A (100) slab of CuGeSnO5 (C2/c) (from the bulk band edges) was studied in ML-hybrid DFT (HSE06), where its E_vac − E_VBM equals 8.08 eV.
Within ML-r2SCAN+rVV10, a (-111) slab of Sn2Se3O (P-1) (from the bulk band edges) is found to have an E_vac − E_VBM of 6.38 eV.
A (312) slab of KGe3P3 (C2/m) (from the bulk band edges) was studied in ML-hybrid DFT (HSE06), where its E_vac − E_VBM equals 4.34 eV.
Within ML-DFT (r2SCAN), a (60-61) slab of La2BeO4 (P-6m2) (from the bulk band edges) is found to have an E_vac − E_VBM of 4.92 eV.
Within ML-DFT (r2SCAN), a (11-3) slab of BaZn3GeN4 (Cm) (from the bulk band edges) is found to have an E_vac − E_VBM of 3.92 eV.
Within ML-DFT (r2SCAN), a (22-1) slab of GeSi2O6 (C2/c) (from the bulk band edges) is found to have an E_vac − E_VBM of 8.72 eV.
A (12-1) slab of CH8BeF4LiNO (P2_1/c) (from the bulk band edges) was studied in ML-DFT (r2SCAN), where its E_vac − E_VBM equals 8.26 eV.
A (211) slab of ordered Ga0.2Al0.8As (I-4) (from the bulk band edges) was studied in ML-hybrid DFT (HSE06), where its E_vac − E_VBM equals 5.68 eV.
Within ML-hybrid DFT (HSE06), a (10-11) slab of ScCrS3 (P6_322) (from the bulk band edges) is found to have an E_vac − E_VBM of 6.27 eV.
A (105) slab of ordered CaSe0.8S0.2 (Immm) (from the bulk band edges) was studied in ML-DFT (r2SCAN), where its E_vac − E_VBM equals 4.94 eV.
Within ML-r2SCAN+rVV10, a (0001) slab of TlLi3S2 (P-3m1) (from the bulk band edges) is found to have an E_vac − E_VBM of 4.27 eV.
Within ML-hybrid DFT (HSE06), a (100) slab of C12H15N5O3 (P-1) (from the bulk band edges) is found to have an E_vac − E_VBM of 5.98 eV.